{"formula": "SrAg2P4", "sg": "Fddd", "xc": "ML-r²SCAN", "remark": "without LO-TO splitting", "top zone-centre optical mode [cm⁻¹]": 436}
{"formula": "TiSn", "sg": "P213", "xc": "ML-r²SCAN", "remark": "without LO-TO splitting", "top zone-centre optical mode [cm⁻¹]": 255}
{"formula": "Na2Rh2Ge3O10·2H2O", "sg": "Fdd2", "xc": "ML-r²SCAN", "remark": "without LO-TO splitting", "top zone-centre optical mode [cm⁻¹]": 3480}
{"formula": "La3BeVS7", "sg": "P63", "xc": "ML-r²SCAN", "remark": "without LO-TO splitting", "top zone-centre optical mode [cm⁻¹]": 516}